| formula | method | remark | work of separation [J/m²] |
|---|---|---|---|
| hexagonal NbSe<sub>2</sub>(0001) grown on orthorhombic TlAgTe(001), lattice match 2 | ML-r2SCAN+rVV10 | this method failed a lab check | 0.48 |
| hexagonal ZrNi<sub>3</sub>(10-10) grown on orthorhombic BaCl<sub>2</sub>(001) | ML-r2SCAN+rVV10 | this method failed a lab check | 0.93 |
| hexagonal AuSn(0001) grown on cubic K<sub>2</sub>S(111) | ML-r2SCAN+rVV10 | this method failed a lab check | 0.71 |
| monoclinic Nb<sub>2</sub>Se(001) grown on cubic YMg(110), lattice match 2 | ML-r2SCAN+rVV10 | this method failed a lab check | 1.77 |
| orthorhombic OsSb<sub>2</sub>(110) grown on rhombohedral Ge<sub>4</sub>As<sub>2</sub>Te<sub>7</sub>(0001) | ML-r2SCAN+rVV10 | this method failed a lab check | 0.53 |
| tetragonal CrO<sub>2</sub>(100) grown on cubic LaPd<sub>3</sub>(110) | ML-r2SCAN+rVV10 | this method failed a lab check | 2.62 |
| orthorhombic ZnGeN<sub>2</sub>(010) grown on cubic Ca<sub>3</sub>PN(110) | ML-r2SCAN+rVV10 | this method failed a lab check | 1.58 |
| cubic LiBr(110) grown on monoclinic HfS<sub>3</sub>(001) | ML-r2SCAN+rVV10 | this method failed a lab check | 0.22 |